ML estimates for known or invented materials (not first-principles results)

Calculations on orthorhombic Mg3WO6 (Fmmm, no. 69) (T/K = 300) with ML-r²SCAN yield a wave-like tunneling share of κL in percent of 13.5.

With ML-r²SCAN, we obtain for monoclinic RbNdO2 (P2/m, no. 10) (T/K = 300) a wave-like tunneling share of κL in percent of 3.7.

Calculations on PtCrSi4O10 (P4/ncc) (at 300 K) with ML-r2SCAN+U yield a wave-like tunneling share of κL in percent of 27.3.

Calculations on orthorhombic Mn3(AlO3)2 (Pnnm, no. 58) (T/K = 300) with ML-r2SCAN+U yield a wave-like tunneling share of κL in percent of 9.6.

With ML-r2SCAN+rVV10, we obtain for Tl2MnGeTe4 (I-42m) (at 300 K) a wave-like tunneling share of κL in percent of 22.3.

Calculations on monoclinic CaMnBi (C2/m, no. 12) (T/K = 300) with ML-r²SCAN yield a wave-like tunneling share of κL in percent of 4.8.

Calculations on Zn3MoO6 (R3) (at 300 K) with ML-r²SCAN yield a wave-like tunneling share of κL in percent of 28.0.

Calculations on La3Al5HfO14 (P321) (at 300 K) with ML-r²SCAN yield a wave-like tunneling share of κL in percent of 26.5.

With ML-r²SCAN, we obtain for trigonal NaMgAs (P-3m1, no. 164) (T/K = 300) a wave-like tunneling share of κL in percent of 5.5.

Calculations on rhombohedral Sc3Cu2PdO9 (R-3, no. 148) (T/K = 300) with ML-r²SCAN yield a wave-like tunneling share of κL in percent of 9.7.

With ML-r²SCAN, we obtain for orthorhombic FePaO4 (Cmcm, no. 63) (T/K = 300) a wave-like tunneling share of κL in percent of 5.0.

With ML-r2SCAN+rVV10, we obtain for rhombohedral CdTlSbSe (R3m, no. 160) (T/K = 300) a wave-like tunneling share of κL in percent of 4.0.

Calculations on Li3Mg2FeO6 (C2/m) (at 300 K) with ML-r2SCAN+U yield a wave-like tunneling share of κL in percent of 7.9.

With ML-r²SCAN, we obtain for HgGa4As4S (R3m) (at 300 K) a wave-like tunneling share of κL in percent of 1.7.

With ML-r2SCAN+rVV10, we obtain for orthorhombic RhGaS3 (Cmc2_1, no. 36) (T/K = 300) a wave-like tunneling share of κL in percent of 0.1.

With ML-r²SCAN, we obtain for monoclinic RaCa4O5 (C2/m, no. 12) (T/K = 300) a wave-like tunneling share of κL in percent of 14.9.

With ML-r²SCAN, we obtain for trigonal Cs3GdB2O6 (P-3m1, no. 164) (T/K = 300) a wave-like tunneling share of κL in percent of 18.0.

Calculations on triclinic La3BeBiO7 (P-1, no. 2) (T/K = 300) with ML-r²SCAN yield a wave-like tunneling share of κL in percent of 21.7.

Calculations on monoclinic Sc2Be2MnGa2O10 (P2_1/c, no. 14) (T/K = 300) with ML-r2SCAN+U yield a wave-like tunneling share of κL in percent of 7.0.

Calculations on monoclinic Rb2ZrCu2GeS6 (P2_1/c, no. 14) (T/K = 300) with ML-r2SCAN+rVV10 yield a wave-like tunneling share of κL in percent of 23.4.

With ML-r²SCAN, we obtain for monoclinic BeGeAsP (Cc, no. 9) (T/K = 300) a wave-like tunneling share of κL in percent of 0.0.

Calculations on rhombohedral AlCr2MnO6 (R3, no. 146) (T/K = 300) with ML-r2SCAN+U yield a wave-like tunneling share of κL in percent of 1.2.

With ML-r²SCAN, we obtain for monoclinic AgZrSi2O7 (C2, no. 5) (T/K = 300) a wave-like tunneling share of κL in percent of 20.6.

Calculations on RbNaS2 (P-62m) (at 300 K) with ML-r2SCAN+rVV10 yield a wave-like tunneling share of κL in percent of 14.2.